Machine-learning estimates for real and hypothetical materials.

LiTaO₃(112̄0)/Sc(0001) interface
functional: ML-r2SCAN+rVV10
remark: this method failed a lab check
W_sep: 2.84 J/m²

rutile-type TiO₂(110)/CoAl(110) interface
functional: ML-r2SCAN+rVV10
remark: this method failed a lab check
W_sep: 1.44 J/m²

La₂SiO₅(1̄01)/Ni(111) interface
functional: ML-r2SCAN+rVV10
remark: this method failed a lab check
W_sep: 1.21 J/m²

ZnF₂(110)/La(111) interface
functional: ML-r2SCAN+rVV10
remark: this method failed a lab check
W_sep: 2.00 J/m²

Rh(001) on ThO2(111) (fluorite structure)
functional: ML-r2SCAN+rVV10
remark: this method failed a lab check
W_sep: 1.61 J/m²

LiCl(001)/Cr(110) interface
functional: ML-r2SCAN+rVV10
remark: this method failed a lab check
W_sep: 0.47 J/m²

Mo₂N(001)/CoAl(110) interface
functional: ML-r2SCAN+rVV10
remark: this method failed a lab check
W_sep: 3.44 J/m²

Ti₅Si₃(101̄0)/Ni(111) interface
functional: ML-r2SCAN+rVV10
remark: this method failed a lab check
W_sep: 4.54 J/m²